Estimates, from a fitted model

For each compound: ML-estimated bulk modulus K [GPa]; ML-estimated formation enthalpy [eV/atom]; ML-estimated heat conductivity [W/(m K)]
NaICl4 | 11.8, -0.90, 0.66
thulium phosphide | 99, -1.74, 9.8
NiB4 | 227, -0.13, 40.6
Sr2O3 (space group C2/m, monoclinic) | 87, -2.54, 2.69
KNi2As2 | 39.7, -0.43, 12.2
Ti2ZnGe6Mo9N4 | 212, -0.48, 9.6
SnBiO2Br | 54, -1.34, 1.03
Al2Ag (space group I4/mcm, tetragonal) | 100, -0.06, 100
ErMgFe2Ru | 105, -0.18, 11.6
La3Cu9(OH)19Cl8 | 47.1, -1.38, 2.03
ZrMn9W5O26 | 135, -2.28, 2.20
Mg0.95Cu0.05S | 75, -1.67, 4.20
Lu5O7 | 155, -3.90, 11.7
Ho2Al24Fe7Mn | 117, -0.32, 9.7
Sr9Mo8As2O28 | 156, -2.54, 2.55
Na6CaSe4 | 29.6, -1.40, 2.09
Ir0.61Cr0.39O2 | 278, -1.30, 19.9
Tb5TlPbS9 | 68, -1.91, 0.86
EuLuSe3 | 63, -2.02, 1.42
Ho0.99La0.01As0.994P0.006O4 | 144, -2.72, 8.4
BaCd6 | 42.3, -0.22, 21.9
Si7Cu3 | 111, -0.01, 23.1
KSi3BO8 | 66, -2.99, 2.39
La5W4O16 | 148, -3.00, 3.19